formula & symmetry & theory & shear modulus of elasticity [GPa] \\
\hline
Ba2CuAuO4 & P63mc & ML-r2SCAN & 20.9 \\